Values estimated by a neural network for known or invented materials (not calculations).

TiGe2 on top of ZnO (0001)
functional: ML-r2SCAN with HSE06 band edges
remark: this method failed a lab check
electron barrier: -0.84 eV

Hf5Sn3 on top of Si (110)
functional: ML-r2SCAN with HSE06 band edges
remark: this method failed a lab check
electron barrier: 0.38 eV

MoN on top of 3C-SiC (110)
functional: ML-r2SCAN with HSE06 band edges
remark: this method failed a lab check
electron barrier: 0.40 eV

V on AlN(000-1)
functional: ML-r2SCAN with HSE06 band edges
remark: this method failed a lab check
electron barrier: 1.61 eV

YCu2 on AlGaN2(000-1)
functional: ML-r2SCAN with HSE06 band edges
remark: this method failed a lab check
electron barrier: 1.96 eV

LaPd5 on AlAs(110)
functional: ML-r2SCAN with HSE06 band edges
remark: this method failed a lab check
electron barrier: 0.96 eV

Mg2Er on top of β-Ga2O3 (100)
functional: ML-r2SCAN with HSE06 band edges
remark: this method failed a lab check; 4f levels left out
electron barrier: 0.00 eV

AuZn on H-terminated diamond(110)
functional: ML-r2SCAN with HSE06 band edges
remark: this method failed a lab check
electron barrier: 4.91 eV